Surrogate-model predictions

formula & theory & remark & result \\
\hline
P63/mmc BaAgP(0001) on Fm-3m BaF2(111) & ML-predicted r2SCAN+rVV10 & - & ideal work of separation (W$_{sep}$) 0.5 J m-2 \\
Ba(110)/Ta$_{3}$N$_{5}$(110) (pseudobrookite type) & ML-predicted r2SCAN+rVV10 & this method failed its lab check & separation work 1.4 J m-2 \\
B2 TiTc(100)/scheelite-type ZrGeO$_{4}$(001) & ML-predicted r2SCAN+rVV10 & this method failed a lab check: work of separation & ideal work of separation (W$_{sep}$) 1.9 J m-2 \\
cubic TaN(100)/double perovskite Ca$_{3}$WO$_{6}$(010) & ML-predicted r2SCAN+rVV10 & this method failed a lab check: work of separation & ideal work of separation (W$_{sep}$) 2.2 J m-2 \\
M'-GdTaO$_{4}$(11$\bar{1}$)/β-CdUO$_{4}$(010) & ML-predicted r2SCAN+rVV10 & - & ideal work of separation (W$_{sep}$) 1.2 J m-2 \\
TiAl(101) on Zr-ended ZrB2(0001) (aluminium diboride structure) & ML-predicted r2SCAN+rVV10 & this method has passed no lab check, and failed one on pairs that react & separation work 3.8 J m-2 \\
orthorhombic CaAg(010)/rhombohedral Sr$_{3}$P$_{2}$O$_{8}$(0001) & ML-predicted r2SCAN+rVV10 & this method failed a lab check: work of separation & ideal work of separation (W$_{sep}$) 0.9 J m-2 \\
I-42d CuInSe2(101) on P-3m1 MgBr2(0001) & ML-predicted r2SCAN+rVV10 & - & ideal work of separation (W$_{sep}$) 0.2 J m-2 \\
cubic ScAl$_{3}$(110)/tetragonal AgGaS$_{2}$(103) & ML-predicted r2SCAN+rVV10 & this method failed a lab check: work of separation & ideal work of separation (W$_{sep}$) 1.8 J m-2 \\
NaCl-type ThGe(100)/orthorhombic CaAg(111) & ML-predicted r2SCAN+rVV10 & - & ideal work of separation (W$_{sep}$) 1.4 J m-2 \\
cubic GaAs(111)A/rhombohedral KSmS$_{2}$(0001) & ML-predicted r2SCAN+rVV10 & - & ideal work of separation (W$_{sep}$) 0.3 J m-2 \\
Pm-3m ErMg(100) on P63/mmc V2AlC(0001) & ML-predicted r2SCAN+rVV10 & - & ideal work of separation (W$_{sep}$) 3.2 J m-2 \\
P6/mmm ThIr5(10-10) on P42/mnm MoO2(100) & ML-predicted r2SCAN+rVV10 & - & ideal work of separation (W$_{sep}$) 2.5 J m-2 \\
tetragonal Hf$_{3}$Si$_{2}$(110)/orthorhombic Fe$_{3}$Al$_{2}$Si$_{4}$(010) & ML-predicted r2SCAN+rVV10 & - & ideal work of separation (W$_{sep}$) 4.6 J m-2 \\
perovskite KMgH$_{3}$(110)/perovskite YScO$_{3}$(100) & ML-predicted r2SCAN+rVV10 & - & ideal work of separation (W$_{sep}$) 2.1 J m-2 \\
hexagonal PdTe(10$\bar{1}$0)/orthorhombic PtGe$_{2}$(010) & ML-predicted r2SCAN+rVV10 & - & ideal work of separation (W$_{sep}$) 1.5 J m-2 \\
trigonal TiSe$_{2}$(0001)/orthorhombic KAuO$_{2}$(011) & ML-predicted r2SCAN+rVV10 & this method failed a lab check: work of separation & ideal work of separation (W$_{sep}$) 0.4 J m-2 \\
cubic CoGa(110)/marcasite-type CuSe$_{2}$(101) & ML-predicted r2SCAN+rVV10 & - & ideal work of separation (W$_{sep}$) 1.6 J m-2 \\
fcc Pt(100)/orthorhombic Ti$_{6}$Ge$_{5}$(010) & ML-predicted r2SCAN+rVV10 & - & ideal work of separation (W$_{sep}$) 4.9 J m-2 \\
A15 Nb$_{3}$Au(110)/stannite Ag$_{2}$ZnSnS$_{4}$(001) & ML-predicted r2SCAN+rVV10 & this method failed a lab check: work of separation & ideal work of separation (W$_{sep}$) 2.8 J m-2 \\
B2 TiRe(110)/tetragonal Ga$_{2}$AsP(112) [zincblende (110)] & ML-predicted r2SCAN+rVV10 & this method failed a lab check: work of separation & ideal work of separation (W$_{sep}$) 3.3 J m-2 \\
Pt$_{3}$Sn(111)/C(001) (diamond structure) & ML-predicted r2SCAN+rVV10 & this method failed its lab check & separation work 3.1 J m-2 \\
1T-PtTe$_{2}$(0001)/cubic ZnSe(111)B & ML-predicted r2SCAN+rVV10 & this method failed a lab check: work of separation & ideal work of separation (W$_{sep}$) 0.5 J m-2 \\
P63/mmc Sm(0001) on P63/mmc MnTe(0001) & ML-predicted r2SCAN+rVV10 & this method failed a lab check: work of separation & ideal work of separation (W$_{sep}$) 1.4 J m-2 \\